Estimates for ideal, clean interfaces

## platinum silicide (101) covered by body-centered cubic tungsten(110)
ML-estimated r2SCAN+rVV10 results
work of separation: 4.13 J/m²

## zinc monoarsenide (100) covered by zinc-blende boron nitride (100)
ML-estimated r2SCAN+rVV10 results
work of separation: 1.18 J/m²